Surrogate-model predictions

A-lanthanum sesquioxide, substitutional C impurity at the La site neighboring a substitutional Se impurity at the O site (CLa–SeO) / ML-estimated HSE (remark: shallow levels aren't counted) / (4-/5-) charge transition level below the CBM: 0.81 eV
bixbyite In2O3 (Ia-3), Mg on In's site next to Sb on In's site / ML-estimated HSE / binding energy of the complex for neutral pair from neutral constituents (> 0 is attractive): 2.69 eV
wurtzite zinc monoxide, substitutional Sc impurity at the Zn site neighboring a substitutional Si impurity at the Zn site (ScZn–SiZn) / surrogate HSE / binding energy of the complex for (Sc(Zn)–Si(Zn))^3+ formed from Sc(Zn)^1+ + Si(Zn)^2+ (> 0 is attractive): -0.92 eV
metallic silver (Fm-3m, No. 225), Ag-vacancy-assisted migration of Ag-site vanadium, fcc / estimated r²SCAN / migration barrier: 0.59 eV
zincblende indium monophosphide, substitutional O impurity at the P site neighboring a P vacancy (OP–VP) / estimated HSE (remark: shallow levels aren't counted) / (2+/0) charge transition level below the CBM: 0.61 eV
monoclinic HfO2 (P21/c), vacancy of O next to interstitial Co / ML-predicted HSE (remark: shallow levels aren't counted) / (1-/2-) charge transition level above the VBM: 5.33 eV
θ-aluminum(III) oxide, substitutional Ag impurity at the Al site neighboring a substitutional Mg impurity at the Al site (AgAl–MgAl) / surrogate HSE / binding energy of the complex for neutral pair from neutral constituents (> 0 is attractive): 0.58 eV
zincblende cadmium(II) telluride, substitutional P impurity at the Te site neighboring a substitutional W impurity at the Cd site (PTe–WCd) / ML-HSE / binding energy of the complex for (P(Te)–W(Cd))^1+ formed from P(Te)^1- + W(Cd)^2+ (> 0 is attractive): 0.9 eV
columbium (Im-3m, No. 229), B(i) diffusion, bcc / ML-predicted r²SCAN / migration barrier: 0.98 eV
wurtzite aluminium nitride (P63mc, No. 186), substitutional Ta impurity at the Al site neighboring a N vacancy (TaAl–VN) / surrogate HSE / binding energy of the complex for Fermi level at the valence band maximum (> 0 is attractive): -2.42 eV
sinoite (disilicon dinitride oxide), substitutional Sr impurity at the Si site neighboring Li at an interstitial site (Sr(Si)–Li(i)) / surrogate HSE / binding energy of the complex for (Sr(Si)–Li(i))^2+ formed from Sr(Si)^1+ + Li(i)^1+ (> 0 is attractive): 0.28 eV
beta-Ga2O3 (C2/m), Ag on Ga's site next to Zr on Ga's site / ML-predicted HSE (remark: shallow levels aren't counted) / (2+/1+) charge transition level above the VBM: 0.31 eV
diamond-cubic Ge (Fd-3m), Te on Ge's site next to a vacancy of Ge / estimated HSE / binding energy of the complex for Fermi level at the valence band maximum (> 0 is attractive): 1.58 eV
diamond cubic elemental silicon, substitutional Au neighboring N at an interstitial site (Au(Si)–N(i)) / ML-estimated HSE / binding energy of the complex for neutral pair from neutral constituents (> 0 is attractive): 1.46 eV
2H-tungsten(IV) selenide, substitutional P impurity at the Se site neighboring vanadium at an interstitial site / ML-HSE (remark: shallow levels aren't counted) / (1+/0) charge transition level above the VBM: 1.23 eV
alpha-quartz SiO2 (P3221), C on Si's site next to interstitial Li / ML-estimated HSE / binding energy of the complex for (C(Si)–Li(i))^1+ formed from C(Si)^0 + Li(i)^1+ (> 0 is attractive): 0.23 eV